{"compound": "tetragonal Mo4V5", "space_group": "P41212, #92", "method": "ML-r²SCAN, quasi-harmonic to first order", "mean linear thermal expansion at 300 K by r2SCAN [10⁻⁶/K]": 6.3}
{"compound": "hexagonal HPTh", "space_group": "P63/mmc, #194", "system": "temperature: 300", "method": "ML-r²SCAN", "mean lattice thermal conductivity with one isotope of each element at 300 K by the Boltzmann equation in r2SCAN [W/(m K)]": 22.2}
{"compound": "amorphous W51Ti35Hf14 oxide", "method": "ML-r²SCAN+rVV10", "remark": "a learned potential made the glass", "formation energy [eV/atom]": -2.73}
{"compound": "tetragonal AuCu2PtSc2Zn2", "space_group": "P-4m2, #115", "method": "ML-r²SCAN", "plasma frequency [eV]": 5.22}
{"compound": "monoclinic Ca2CuGe2Rb3S4Se4", "space_group": "C2, #5", "method": "ML-r²SCANh", "static dielectric constant": 8.9}
{"compound": "NaLiMnO3", "space_group": "C2/m", "method": "ML-r²SCAN+U", "formation energy [eV per atom]": -2.05}
{"compound": "tetragonal AsH3O7PRb", "space_group": "I4/mmm, #139", "method": "ML-r²SCAN", "bulk modulus [GPa]": 42.8}
{"compound": "Ba4As2O(001)/GaP(110) heterostructure", "method": "ML-r²SCAN+rVV10 with HSE06 band edges", "valence offset (film less substrate) [eV]": 0.68}
{"compound": "amorphous Se67W20Ga13 oxide", "method": "ML-r²SCAN+rVV10", "remark": "a learned potential made the glass", "formation energy [eV/atom]": -1.50}
{"compound": "cubic InNb7", "space_group": "Im-3m, #229", "system": "(110) slab", "method": "ML-RPBE", "adsorption energy of O by RPBE [eV]": -2.27}
{"compound": "parsonsite (O10P2Pb2U)", "system": "(-121) slab, from the bulk band edges", "method": "ML-HSE", "ionization energy [eV]": 8.00}
{"compound": "rhombohedral La4MnO11Pb2Zr", "space_group": "R3m, #160", "system": "(01-12) slab, from the bulk band edges", "method": "ML-r²SCAN", "ionization energy [eV]": 3.97}